Formula; Symmetry; Case; Method; Result
tetragonal ZnAs2Cl2; I4122, No. 98; calculated at 300 K; ML-r²SCAN; monoisotopic lattice thermal conductivity 1.35 W/mK
rhombohedral Sc2TiSb3Te7Se3; R3m, No. 160; calculated at 300 K; ML-r2SCAN+rVV10; monoisotopic lattice thermal conductivity 1.92 W/mK
trigonal BO; P-3m1, No. 164; temperature: 300; ML-r2SCAN+rVV10; isotope-pure κph at T = 300 K, averaged over directions (BTE, r2SCAN) 147 W/mK
CsYBe2F8; R32; at 300 K; ML-r²SCAN; monoisotopic lattice thermal conductivity 1.02 W/mK
hexagonal NaTl2CuTe4; P61, No. 169; calculated at 300 K; ML-r2SCAN+rVV10; monoisotopic lattice thermal conductivity 0.51 W/mK
orthorhombic ZnMnO(VO4); P212121, No. 19; calculated at 300 K; ML-r2SCAN+U; monoisotopic lattice thermal conductivity 2.73 W/mK
tetragonal CeMnSbO; P4/nmm, No. 129; calculated at 300 K; ML-r²SCAN; monoisotopic lattice thermal conductivity 4.7 W/mK
Mn4SiO10; P-421m; temperature: 300; ML-r²SCAN; isotope-pure κph at T = 300 K, averaged over directions (BTE, r2SCAN) 27.9 W/mK
Cu2ZnSiTeS3; P-1; at 300 K; ML-r²SCAN; monoisotopic lattice thermal conductivity 4.4 W/mK
Sr2SiSe4; Pnma; -; ML-r²SCAN; isotope-pure κph at T = 300 K, averaged over directions (BTE, r2SCAN) 1.23 W/mK
monoclinic Sc2Pt2O7; P2/m, No. 10; -; ML-r²SCAN; isotope-pure κph at T = 300 K, averaged over directions (BTE, r2SCAN) 12.9 W/mK
KCuCl3; P21/c; at 300 K; ML-r2SCAN+rVV10; monoisotopic lattice thermal conductivity 0.65 W/mK
tetragonal Mg4MnTe4O; I-4, No. 82; calculated at 300 K; ML-r2SCAN+rVV10; monoisotopic lattice thermal conductivity 4.3 W/mK
tetragonal LiGaSi2As4; I-42m, No. 121; temperature: 300; ML-r2SCAN+rVV10; isotope-pure κph at T = 300 K, averaged over directions (BTE, r2SCAN) 25.3 W/mK
orthorhombic Cu2CdGeS4; Pmn21, No. 31; -; ML-r2SCAN+rVV10; isotope-pure κph at T = 300 K, averaged over directions (BTE, r2SCAN) 4.6 W/mK
orthorhombic MgSi2B12; Imma, No. 74; temperature: 300; ML-r2SCAN+rVV10; isotope-pure κph at T = 300 K, averaged over directions (BTE, r2SCAN) 21.8 W/mK
Sr3PbS4; Pmmm; at 300 K; ML-r2SCAN+rVV10; monoisotopic lattice thermal conductivity 3.8 W/mK
tetragonal LuGaTeO6; P42nm, No. 102; calculated at 300 K; ML-r2SCAN+U; monoisotopic lattice thermal conductivity 11.3 W/mK
orthorhombic Al2GeSb2; Imm2, No. 44; calculated at 300 K; ML-r2SCAN+rVV10; monoisotopic lattice thermal conductivity 34 W/mK
orthorhombic BaMgH4; Cmc21, No. 36; -; ML-r²SCAN; isotope-pure κph at T = 300 K, averaged over directions (BTE, r2SCAN) 3.19 W/mK
tetragonal Sr2CaIrO6; I4/m, No. 87; calculated at 300 K; ML-r²SCAN; monoisotopic lattice thermal conductivity 1.89 W/mK
monoclinic Sc3CuGeSe7; C2/c, No. 15; -; ML-r2SCAN+rVV10; isotope-pure κph at T = 300 K, averaged over directions (BTE, r2SCAN) 1.64 W/mK
monoclinic CaMg3Ga8As8; P21, No. 4; -; ML-r²SCAN; isotope-pure κph at T = 300 K, averaged over directions (BTE, r2SCAN) 2.66 W/mK
triclinic Al2InAsP2; P-1, No. 2; calculated at 300 K; ML-r2SCAN+rVV10; monoisotopic lattice thermal conductivity 21.4 W/mK
Be2SnGeP4; I-4; temperature: 300; ML-r²SCAN; isotope-pure κph at T = 300 K, averaged over directions (BTE, r2SCAN) 46 W/mK
orthorhombic Cs4K2BiP; Pca21, No. 29; calculated at 300 K; ML-r²SCAN; monoisotopic lattice thermal conductivity 0.312 W/mK
monoclinic DySb3Te6; P21/m, No. 11; -; ML-r2SCAN+rVV10; isotope-pure κph at T = 300 K, averaged over directions (BTE, r2SCAN) 0.81 W/mK
hexagonal BaI2; P63mc, No. 186; -; ML-r2SCAN+rVV10; isotope-pure κph at T = 300 K, averaged over directions (BTE, r2SCAN) 0.70 W/mK
monoclinic ordered Cd0.2Zn0.8Te; C2, No. 5; -; ML-r2SCAN+rVV10; isotope-pure κph at T = 300 K, averaged over directions (BTE, r2SCAN) 7.4 W/mK
monoclinic RbBi4Se7; C2/m, No. 12; calculated at 300 K; ML-r²SCAN; monoisotopic lattice thermal conductivity 0.59 W/mK
CaGeSe2; Pmc21; at 300 K; ML-r²SCAN; monoisotopic lattice thermal conductivity 2.13 W/mK
triclinic AlGaCuO4; P1, No. 1; calculated at 300 K; ML-r²SCAN; monoisotopic lattice thermal conductivity 12.8 W/mK